Estimated by a model fitted to DFT

The nearest-neighbour configuration of a single Be atom replacing Ca and Hf occupying one Ca site in fluorite CaF2 was studied in ML-estimated HSE06, where its charge-neutral pair binding energy equals 1.11 eV.